Wherever a method is named below, the value is a machine-learned estimate of what it would give, not a calculation or measurement. Some random noise has been added.

The predicted film-substrate work of separation (including relaxation, with the impurity remaining on the surface where it is more stable) for a layer of Ag (001) on a substrate of Ta-ended Ta2AlC (0001) with hydrogen at a coverage of 1.18 ML sandwiched between them (remark: not checked against measurements), using ML-r²SCAN, is 1.2 J/m².
[ML-r²SCAN] The impurity-modified work of separation for β-gallia-type Ga2O3 (100) coated with Ag (001), with 10.0 atoms of titanium per square nanometre at the boundary (remark: not checked against measurements) is 1.4 J/m².
Our ML-r²SCAN estimate of the bulk-to-interface segregation energy for the tellurium-on-Si substitution in the interfacial region of Zr3Cu4Si2/Si (110) (remark: an idealized interface) is about -2.6 eV.
What does ML-HSE give for the binding energy E_b for neutral pair from neutral constituents (> 0 is attractive) of a complex of tantalum in an interstitial position and a substitutional calcium dopant (Taᵢ–Ca_Ge) in diamond-cubic germanium? about 2.5 eV.
The work of separation (relaxed, with the impurity staying on whichever surface gives the lower energy) for a film of Cu (001) on HfSiO4 (101) with chlorine impurities at 1.3e15 cm⁻² at the interface (remark: not checked against measurements), according to ML-r²SCAN, is 0.4 J/m².
Applied to Au (001) on VB (111) with sulfur at a dose of 1.1e15 cm^-2 where the two meet (remark: not checked against measurements), ML-r²SCAN gives the relaxed film-substrate work of separation as 0.5 J/m².
Note on F on Si's site next to interstitial Sc in zinc-blende SiGe (F-43m, an ordered alloy): binding energy (positive if they attract) (between neutral defects) with ML-HSE is 2.7 eV.
ML-r²SCAN predicts the relaxed work of separation for Ni (001)/polar orthorhombic hafnia-type ZrO2 (100) with a sheet density of 5.8e14 sulfur atoms per cm² between film and substrate (remark: not checked against measurements) to be 0.1 J/m².
The short answer is that the ML-r²SCAN interfacial segregation energy (energy at the preferred interface site, taking the semiconductor interior as zero) for one cobalt atom in an interstitial position sitting between the NiGe film and the Si (110) surface (remark: an idealized interface) is about -1.3 eV.
For a system consisting of the Znᵢ–Y_Ge complex in α-Ge, the ML-HSE pairing energy (> 0 is attractive) for neutral defects is 3.1 eV.
Modelling an extra palladium atom between lattice sites at the Ti3Ir/Si (110) interface (remark: an idealized interface) with ML-r²SCAN, one finds that the segregation energy (negative when the best interface site is more stable than a site inside the semiconductor) is -1.63 eV.
When Ta2C (0001) coated with Al3Sc (111), with nitrogen at 3.7 atoms per nm² at the boundary (remark: not checked against measurements) is treated with ML-r²SCAN, the relaxed work of separation (impurity left on the energetically preferred surface) is about 3.2 J/m².
Checked the ML-HSE complex binding energy (isolated defects minus complex) for neutral defects for a tungsten dopant on a germanium site next to aluminum at an interstitial site in zinc blende Si₀.₅Ge₀.₅ (an ordered alloy) and got 2.2 eV.
Note on the Nᵢ-Sᵢ complex in diamond-cubic Ge: E_b for neutral pair from neutral constituents (isolated defects minus complex) with ML-HSE is about 2.5 eV.
Estimated Eb (energy released on pairing) for neutral pair from neutral constituents for Br on O's site next to interstitial N in β-Ga2O3 (C2/m) (ML-HSE): about 1.1 eV.
In the case of Ge on W's site next to interstitial W in 2H-WSe2 (P63/mmc), the binding energy (positive if they attract) (between neutral defects) from ML-HSE is 3.9 eV.
Question: For the Ce (001)/Ta2C (01-11) stack with 3.8 atoms of fluorine per square nanometre between the layers (remark: not checked against measurements), what is the relaxed separation work in ML-r²SCAN? Answer: 2.5 J/m².
In this work, the relaxed work of adhesion for the In (101)/HfC (001) interface with an amount of oxygen equivalent to 1 ML (remark: this method has passed no lab check, and failed one on pairs that react) at the ML-r²SCAN+rVV10 level is 2.1 J/m².
